# Learned estimates of DFT results for known or invented materials (not calculations)

formula	symmetry	case	theory	remark	result
Cu(001) on top of Sn-terminated Zr<sub>2</sub>SnC(0001) (211 MAX type)	-	-	ML-r²SCAN+rVV10	this method failed a lab check	work of separation 2.71 J/m²
Pnnm NiSb2(010) on P4mm PbTiO3(100)	-	-	ML-r²SCAN+rVV10 with HSE06 band edges	this method failed a lab check	electron barrier 1.31 eV
Cu<sub>2</sub>ZnSiTe<sub>3</sub>S	Cm	Cl<sub>S</sub>	ML-DD-RSH-CAM	further charges may be stable	transition level above valence band (0/-1) 1.14 eV
Al<sub>2</sub>VCr<sub>3</sub>Ga<sub>6</sub>Ru<sub>12</sub>	R-3m	-	ML-r²SCAN	-	formation energy -0.41 eV/atom
YbRh2B2Na	P4/mmm	-	ML-r²SCAN	-	shear modulus 59 GPa
BPt3S8	Cm	-	ML-r²SCAN	-	bulk modulus 36.9 GPa
Ba<sub>x</sub>Pb<sub>1−x</sub>SnO<sub>3</sub> (x = 0.5)/BaZr<sub>x</sub>Ti<sub>1−x</sub>O<sub>3</sub> (x = 0.25) on KNbO<sub>3</sub>(001)	-	-	an ML model of a dielectric-dependent hybrid+SOC	this method failed a lab check	electron barrier from the first layer into the second 0.09 eV
Li<sub>3</sub>IrSn<sub>3</sub>	P3	-	ML-r²SCAN	-	formation energy -0.38 eV/atom
ScMn<sub>3</sub>Ag<sub>2</sub>Pd<sub>11</sub>	P-3	-	ML-r²SCAN	-	shear modulus 49 GPa
HoTh<sub>4</sub>Ta<sub>7</sub>O<sub>24</sub>	P-1	-	ML-r²SCAN	-	hole mass 3.8 m_e
Mg<sub>7</sub>V<sub>4</sub>Cu<sub>3</sub>Sn<sub>12</sub>O<sub>44</sub>	P6<sub>3</sub>mc	temperature: 300 K	ML-r²SCAN+U	-	isotopically pure lattice thermal conductivity 3.6 W/(m K)
RbFeS<sub>2</sub>	C2/c	Rb<sub>S</sub>, growth conditions most conducive to defect formation	ML-r²SCAN with HSE06 band edges	further charges may be stable	formation energy with Fermi level in mid gap 2.42 eV